Approximate values: calculated results with some random noise added.

In the approximate r2SCAN description of diffusion of gallium-site tin via gallium vacancies in zincblende gallium(III) phosphide (#216, q=-2), the max. ETS over solute jumps is about 2.0 eV.
In the approximate r2SCAN description of diffusion of titanium-site rhenium via titanium vacancies in C54 titanium disilicide (#70) (remark: In r2SCAN the search met a form with two or more host atoms on other elements' sites, 1.6 eV under the path's top), the max. ETS over solute jumps is about 5.1 eV.
Going by approximate HSE06, the max. ETS over solute jumps for diffusion of silicon-site tellurium via silicon vacancies in 4H-silicon carbide (#186, q=-2) should be 2.49 eV.
The value we adopt for the approximate r2SCAN max. ETS over solute jumps of diffusion of iridium-site magnesium via iridium vacancies in fcc iridium (#225) is about 0.34 eV.
System: diffusion of beryllium-site zinc via beryllium vacancies in wurtzite beryllia (#186, q=-2); functional: approximate HSE06; max. ETS over solute jumps: about 0.01 eV.
Note that the approximate HSE06 max. ETS over solute jumps for diffusion of arsenic-site nitrogen via arsenic vacancies in zincblende aluminum arsenide (#216, q=-1) is 2.02 eV.
Estimated max. ETS over solute jumps for N migration by the vacancy mechanism in HfO2 (Pca21, polar orthorhombic, on O's site, paired with a vacancy of O, charge +1) (approximate HSE06): 0.83 eV.
Using approximate r2SCAN, we find that the max. ETS over solute jumps for diffusion of molybdenum-site tin via molybdenum vacancies in bcc molybdenum (#229) is about 0.81 eV.
Estimated max. ETS over solute jumps for diffusion of tin-site aluminum via tin vacancies in rutile stannic oxide (#136, q=-5) (remark: The guest and the vacancy have formal charges of one sign, so they may repel, and be kept together only by the definition) (approximate HSE06): 1.87 eV.
